Neural-network predictions for known or invented materials:

When the (110) face of Cd3TeS2 (Cmc21, no. 36) is calculated with ML-r2SCAN+rVV10, the ionization energy is 6.07 eV.
When the (010) face of SnTi2O6 (Pm, no. 6) is calculated with ML-r2SCAN+rVV10, the ionization energy is 7.83 eV.
We ran ML-DFT-r2SCAN on the (0001) face of FeInO3 (R-3, no. 148) and found that its ionization energy is 5.29 eV.
We ran ML-r2SCAN+rVV10 on the (001) surface of KSnNbO5 (P-1) and found that its ionization energy is 5.88 eV.
We ran ML-DFT-r2SCAN on the (0001) surface of Ba4Nb2O9 (P-3c1) and found that its ionization energy is 2.69 eV.
We ran ML-r2SCAN+rVV10 on the (010) surface of Ba3ScSb3 (P21/c) and found that its ionization energy is 3.47 eV.
We ran ML-r2SCAN+U on the (100) surface of MgSe (Fm-3m) and found that its ionization energy is 5.56 eV.
We ran ML-DFT-r2SCAN on the (102) face of stannite silver zinc tin sulfide and found that its ionization energy is 5.91 eV.